Estimated by a model fitted to DFT

Crystal & Symmetry & System & Functional & Result \\
\hline
polar orthorhombic HfO2 & Pca21 & In replacing a Hf atom next to Ti at a Hf site & estimated HSE06 & binding energy (positive if they attract) (In_Hf(-1) + Ti_Hf(-2) → In_Hf–Ti_Hf(-3)) -0.24 eV \\
zinc-blende GaP & - & Li_Ga substitutional defect paired with the Cd-on-Ga substitution at nearest-neighbour distance & ML-HSE06 & neutral-state association energy 0.51 eV \\
3C-SiC & - & single In atom replacing Si immediately neighbouring the Si monovacancy & ML-predicted HSE06 & binding energy, neutral complex from neutral partners 0.85 eV \\
wurtzite GaN & - & As_Ga-Li_Ga complex & estimated HSE06 & binding energy of the complex formed via As_Ga(+2) + Li_Ga(-2) → As_Ga–Li_Ga(0) 2.11 eV \\
crystalline InGaZnO4, with Ga and Zn ordered in rows & - & gallium at a zinc site paired with zinc at an oxygen site & ML-HSE06 & binding energy of the +1 complex 0.63 eV \\
zinc-blende GaAs & F-43m & 1NN complex of an interstitial Fe atom with In at a site normally held by Ga & ML-HSE06 & energy lowering upon pairing, In_Ga(0) + Fe_i(+1) → In_Ga–Fe_i(+1) 0.02 eV \\
monoclinic ZrO2 & - & complex of a K_i interstitial and a N interstitial & ML-predicted HSE06 & binding energy (positive if they attract) (Fermi level at the conduction band's bottom) 0.61 eV \\
diamond cubic Si & - & N_Si-Cu_i pair & estimated HSE06 & binding energy (positive if they attract) (N_Si(-1) + Cu_i(+1) → N_Si–Cu_i(0)) 1.51 eV \\
wurtzite AlN & P63mc & 1NN complex of As occupying one N site with Al at an interstitial site & ML-predicted HSE06 & binding energy of the neutral pair 0.71 eV \\
bixbyite Sc2O3 & - & Lu_Sc-W_Sc pair & ML-HSE06 & binding energy evaluated at the conduction band's bottom 0.17 eV \\
β-Si3N4 & - & Re at a site normally held by Si as a nearest neighbour of the Na interstitial & surrogate HSE06 & neutral binding energy 2.32 eV \\
β-Ga2O3 & - & substitutional Zr on the Ga sublattice next to a Li_i interstitial & ML-predicted HSE06 & binding energy (positive if they attract) (Fermi level at mid-gap) -0.39 eV \\
diamond & - & Be occupying one C site adjacent to a single Pt atom replacing C & estimated HSE06 & binding energy (positive if they attract) (Fermi level at the conduction band's bottom) -1.32 eV \\
alpha-Al2O3 & - & Cl_O-Ni_i pair & ML-estimated HSE06 & binding energy (positive if they attract) (Cl_O(+1) + Ni_i(+1) → Cl_O–Ni_i(+2)) -0.22 eV \\